Output of a DFT surrogate for real and hypothetical materials (not first-principles results)

ML-r2SCAN run on monoclinic Sn3PtHf3 (C2/m, no. 12) finished: formation enthalpy with spin-orbit coupling = -0.45 eV/atom